{"compound": "Sr₂CaPt₄Sb₃", "space_group": "P-4m2, no. 115", "method": "ML-r2SCAN+rVV10", "width of the hyperbolic frequency range [eV]": 0.000}
{"compound": "ZrPo₃", "space_group": "P2₁/m, no. 11", "method": "ML-r2SCAN+rVV10", "width of the hyperbolic frequency range [eV]": 0.391}
{"compound": "Sr₂Se₂SbP", "space_group": "P4/mmm, no. 123", "method": "ML-r2SCAN+rVV10", "width of the hyperbolic frequency range [eV]": 0.880}
{"compound": "NbRuIr₆", "space_group": "P4/mmm, no. 123", "method": "ML-DFT (r2SCAN)", "width of the hyperbolic frequency range [eV]": 0.000}
{"compound": "HfMg₃In₄B₆W", "space_group": "I4/mmm, no. 139", "method": "ML-DFT (r2SCAN)", "width of the hyperbolic frequency range [eV]": 0.002}
{"compound": "Sr₉Ti₆Al₁₀Ga₇Cu₃", "space_group": "P-62m, no. 189", "method": "ML-DFT (r2SCAN)", "width of the hyperbolic frequency range [eV]": 0.000}
{"compound": "TaZr₅Rh₄", "space_group": "P4/mmm, no. 123", "method": "ML-DFT (r2SCAN)", "width of the hyperbolic frequency range [eV]": 0.000}
{"compound": "Sr₃Pd₄Sb₄", "space_group": "C2/m, no. 12", "method": "ML-DFT (r2SCAN)", "width of the hyperbolic frequency range [eV]": 0.000}